Sr₉Cu₂Zn₄O₁₄ (C2/m), Sr-site U by ML-r²SCAN with HSE06 band edges (remark: further charges may be stable) -> charge-state transition level (0/1-) referenced to the VBM 3.47 eV
CaNbF₆ (P2₁/c) by ML-r²SCAN+U and HSE06 -> static dielectric constant ε_0 5.60